1. rhombohedral HfTiSn2O8 in R-3m, rhombohedral: ML-r2SCAN, quasi-harmonic to first order mean linear thermal expansion coefficient at room temperature from r2SCAN 5 ppm/K
2. monoclinic ScNb7C12 in Pm, monoclinic: ML-r2SCAN, quasi-harmonic to first order mean linear thermal expansion coefficient at room temperature from r2SCAN 6 ppm/K
3. monoclinic Sr10La4CeO18 in C2/m, monoclinic: ML-r2SCAN meta-GGA α_V/3 at room temperature 11 ppm/K
4. tetragonal V5Ni4P4 in I4/m, tetragonal: ML-r2SCAN meta-GGA α_V/3 at room temperature 9 ppm/K